Machine-learning estimates for known or invented materials (not calculations):

We ran ML-HSE06 on CaNi2F6 (space group Pm) and found that its estimated band gap is 6.14 eV.
When RbZnSb (space group P6_3/mmc) is calculated with ML-HSE06, the estimated band gap is 1.14 eV.
We ran ML-HSE06 on TlSn2SbTe5 (space group Cmc2_1) and found that its estimated band gap is 0.06 eV.
We ran ML-HSE06 on CaReO3 (space group Imma) and found that its estimated band gap is 2.42 eV.
We ran ML-HSE06 on BaMgZnS3 (space group Cmcm) and found that its estimated band gap is 3.20 eV.
We ran ML-HSE06 on Hg7Mn4PtTe8S4 (space group P1) and found that its estimated band gap is 0.14 eV.
When ZnAlIO6 (space group P-31c) is calculated with ML-HSE06, the estimated band gap is 3.96 eV.
We ran ML-HSE06 on Sr5VN5 (space group Pbcm) and found that its estimated band gap is 2.16 eV.
When CaTiO3 (space group P2_1/c) is calculated with ML-HSE06, the estimated band gap is 5.05 eV.
When CdZn4Te5 (space group P3m1) is calculated with ML-DD-RSH-CAM with spin-orbit coupling, the estimated band gap is 1.94 eV.
When MoH24C20NO6 (space group I-42m) is calculated with ML-HSE06, the estimated band gap is 2.69 eV.
When Ca2(HAsO3)2·5H2O (space group P-1) is calculated with ML-HSE06, the estimated band gap is 6.42 eV.
When ScGeNbO6 (space group P4_2nm) is calculated with ML-HSE06, the estimated band gap is 3.63 eV.
We ran ML-HSE06 on Cs2Rb3Ag5Te5 (space group C2) and found that its estimated band gap is 1.81 eV.
When Rb2BaNb3O6 (space group Pbcn) is calculated with ML-HSE06, the estimated band gap is 0.03 eV.
We ran ML-DD-RSH-CAM with spin-orbit coupling on HTi4N5 (space group Cmc2_1) and found that its estimated band gap is 1.22 eV.
When CaGa3NOF12 (space group R3m) is calculated with ML-HSE06, the estimated band gap is 4.38 eV.
When PbSiSe4 (space group P4122) is calculated with ML-HSE06, the estimated band gap is 0.67 eV.
We ran ML-HSE06 on Ca2V2TeO10 (space group Pbca) and found that its estimated band gap is 4.41 eV.
We ran ML-evGW0 on Sr4ZnO5 (space group I4) and found that its estimated band gap is 5.10 eV.
We ran ML-DD-r²SCANH on KGeH17C12O2 (space group P2_1) and found that its estimated band gap is 6.63 eV.
We ran ML-HSE06 on Rb3Ag(PO4)2 (space group P-1) and found that its estimated band gap is 2.14 eV.
When MgNiAs2O6 (space group P1) is calculated with ML-HSE06, the estimated band gap is 4.32 eV.
We ran ML-HSE06 on RhSn12Ge3O31F (space group Fmm2) and found that its estimated band gap is 1.67 eV.